Machine-learning estimates for real and hypothetical materials (not calculations)

K2Ce(PO4)2 (#14), T = 300 K by ML-r2SCAN meta-GGA -> median vg of heat-carrying phonons 2.42 km/s